At the ML-r²SCAN+U shifted to the HSE06 gap level, Fr2Na3CoSiF11 (P21/c) shows a direct absorption edge (α = 10 μm⁻¹) of 8.5 eV. According to ML-r²SCAN shifted to the HSE06 gap + SOC, MoRb₂Br₆ (P3̄1m) has a direct absorption edge (α = 10 μm⁻¹) of 1.9 eV. At the ML-r²SCAN shifted to the HSE06 gap level, RbAm(CO3)2 (Pmc21) shows a direct absorption edge (α = 10 μm⁻¹) of 3.9 eV. According to ML-r²SCAN shifted to the HSE06 gap, B3TaO7 (C2221) has a direct absorption edge (α = 10 μm⁻¹) of 5.9 eV. According to ML-r²SCAN shifted to the HSE06 gap, potassium bichromate (K₂Cr₂O₇) (C2/c) has a direct absorption edge (α = 10 μm⁻¹) of 4.3 eV. At the ML-r²SCAN+rVV10 shifted to the HSE06 gap level, GaMg₂CuSe₄ (Cm) shows a direct absorption edge (α = 10 μm⁻¹) of 2.6 eV. According to ML-r²SCAN+rVV10 shifted to the HSE06 gap, SrSi₃H₃I₂Br₉ (P2₁) has a direct absorption edge (α = 10 μm⁻¹) of 5.4 eV. According to ML-r²SCAN+U shifted to the HSE06 gap, Al₄As₃O₁₅H₃ (C2/c) has a direct absorption edge (α = 10 μm⁻¹) of 7.3 eV. At the ML-r²SCAN+rVV10 shifted to the HSE06 gap level, InCs₃I₆ (P2₁/c) shows a direct absorption edge (α = 10 μm⁻¹) of 3.4 eV. According to ML-r²SCAN shifted to the HSE06 gap, Ca4NbSbO9 (P63/m) has a direct absorption edge (α = 10 μm⁻¹) of 5.6 eV. At the ML-r²SCAN shifted to the HSE06 gap level, KGaO2 (Pbca) shows a direct absorption edge (α = 10 μm⁻¹) of 5.7 eV. At the ML-r²SCAN shifted to the HSE06 gap level, Nd₅O₁₀Te₂Cl₃ (C2/m) shows a direct absorption edge (α = 10 μm⁻¹) of 5.5 eV. According to ML-r²SCAN+rVV10 shifted to the HSE06 gap, B12H27C9N8 (P21/c) has a direct absorption edge (α = 10 μm⁻¹) of 4.9 eV. At the ML-r²SCAN shifted to the HSE06 gap level, CsAmC₂O₆ (Pmc2₁) shows a direct absorption edge (α = 10 μm⁻¹) of 4.0 eV. At the ML-r²SCAN shifted to the HSE06 gap level, Rb2TaUO6 (P4/mmm) shows a direct absorption edge (α = 10 μm⁻¹) of 4.8 eV. According to ML-r²SCAN shifted to the HSE06 gap, calcium zinc oxysulfide (CaZnOS) (Pbca) has a direct absorption edge (α = 10 μm⁻¹) of 4.7 eV. At the ML-r²SCAN+rVV10 shifted to the HSE06 gap level, C₁₂H₁₁FO (Cc) shows a direct absorption edge (α = 10 μm⁻¹) of 4.3 eV. According to ML-r²SCAN+rVV10 shifted to the HSE06 gap, AlBiSCl₄ (I4̄) has a direct absorption edge (α = 10 μm⁻¹) of 4.1 eV. At the ML-r²SCAN+rVV10 shifted to the HSE06 gap level, HfP2H12C10Se11 (Pnnm) shows a direct absorption edge (α = 10 μm⁻¹) of 2.9 eV. According to ML-r²SCAN+rVV10 shifted to the HSE06 gap, SnIn₄ZnBeGeP₈ (Pm) has a direct absorption edge (α = 10 μm⁻¹) of 2.6 eV. At the ML-r²SCAN shifted to the HSE06 gap level, Mn₃Y₂Sb₄Se₁₂ (P1̄) shows a direct absorption edge (α = 10 μm⁻¹) of 2.1 eV. At the ML-r²SCAN+rVV10 shifted to the HSE06 gap level, CdCaCsBr₅ (C2/c) shows a direct absorption edge (α = 10 μm⁻¹) of 5.3 eV. According to ML-r²SCAN shifted to the HSE06 gap, NaTmW2O8 (P2/c) has a direct absorption edge (α = 10 μm⁻¹) of 5.5 eV. At the ML-r²SCAN+rVV10 shifted to the HSE06 gap level, PaCa₂Tl₃Te₆ (C2/m) shows a direct absorption edge (α = 10 μm⁻¹) of 2.5 eV.